Machine-learning estimates, not calculations

| Compound | Space group | Case | Theory | Remark | Result |
|---|---|---|---|---|---|
| monoclinic ordered Hf₀.₅Zr₀.₅O₂ | Pc | Y(Zr)-Cd(Hf) pair, ordered alloy | surrogate HSE06 | shallow levels aren't counted | (+1/0) defect level above the top of the valence band 0.51 eV |
| monoclinic HfO2 | P21/c | B on Hf's site next to F on O's site | ML-HSE06 | shallow levels aren't counted | (+2/+1) defect level above the top of the valence band 0.44 eV |
| A-type La₂O₃ | - | Oᵢ-Mg(La) pair | ML-estimated HSE06 | shallow levels aren't counted | (-1/-3) defect level above the top of the valence band 2.32 eV |
| 4H-SiC | P6₃mc | S(Si)-Ga(C) pair | ML-estimated HSE06 | shallow levels aren't counted | (+1/0) defect level above the top of the valence band 2.52 eV |
| monoclinic ZrO₂ | - | P(O)-Hf(Zr) pair | estimated HSE06 | shallow levels aren't counted | (+5/+3) defect level above the top of the valence band 2.22 eV |
| sapphire (Al₂O₃) | - | Crᵢ-Zn(Al) pair | ML-predicted HSE06 | shallow levels aren't counted | (0/-1) defect level above the top of the valence band 5.79 eV |
| cubic In₂O₃ | - | Be(In)-Be(In) pair | ML-estimated HSE06 | shallow levels aren't counted | (-1/-2) defect level above the top of the valence band 1.81 eV |
| Si | - | Nᵢ-Liᵢ pair | estimated HSE06 | shallow levels aren't counted | (+1/0) defect level above the top of the valence band 0.17 eV |
| AlN | - | Mnᵢ-Mg(Al) pair | ML-estimated HSE06 | shallow levels aren't counted | (+2/+1) defect level above the top of the valence band 1.34 eV |
| beta-Ga₂O₃ | - | Ta(Ga)-La(Ga) pair | estimated HSE06 | shallow levels aren't counted | (+1/0) defect level above the top of the valence band 3.82 eV |
| hexagonal BN | - | Y(B)-Mg(B) pair | surrogate HSE06 | shallow levels aren't counted | (+1/0) defect level above the top of the valence band 1.49 eV |
| HfSiO4 | I41/amd | P on Hf's site next to Sb on Si's site | surrogate HSE06 | shallow levels aren't counted | (-2/-4) defect level above the top of the valence band 6.22 eV |
| β-Si₃N₄ | P6₃/m | Re(Si)-Al(Si) pair | ML-HSE06 | shallow levels aren't counted | (-1/-2) defect level above the top of the valence band 4.67 eV |
| 2H-MoS₂ | P6₃/mmc | C(S)-B(Mo) pair | estimated HSE06 | shallow levels aren't counted | (0/-1) defect level above the top of the valence band 0.44 eV |